Q: What does ML-r²SCAN give for Sc3Ir2 in P4/mmm?
A: The Debye temperature is 317 K.

Task: estimate the ML-r²SCAN result for RhPtGe in Pnma.
Answer: Debye temperature 264 K

Q: What does ML-r²SCAN give for tetragonal ordered Zr0.5Ti0.5Ta2Al in No. 123?
A: The Debye temperature is 288 K.

Q: What does ML-r²SCAN give for orthorhombic Zr4MnC2 in No. 63?
A: The Debye temperature is 486 K.

Task: estimate the ML-r²SCAN result for rhombohedral Sc4GaAg2Mg in No. 166.
Answer: Debye temperature 318 K

Task: estimate the ML-r2SCAN+rVV10 result for PtOS in P21/m.
Answer: Debye temperature 281 K

Task: estimate the ML-r²SCAN result for orthorhombic Sr2Cu2In in No. 65.
Answer: Debye temperature 216 K

Q: What does ML-r²SCAN give for cubic LaSr7 in No. 225?
A: The Debye temperature is 140 K.